compound; symmetry; method; absorption cross section per particle volume (C_abs/V) for a small sphere immersed in water, 400 to 700 nm [μm²/μm³]
monoclinic La6AsP2Se3; C2/m, monoclinic; ML-r2SCAN+rVV10; 7.57
trigonal Y2Cu6Al; P-3m1, trigonal; ML-DFT (r2SCAN); 25.2
tetragonal Ba3Sr8Mg3Ni; P42/mmc, tetragonal; ML-DFT (r2SCAN); 51.9
hexagonal ScCo3Pt2; P6/mmm, hexagonal; ML-DFT (r2SCAN); 13.9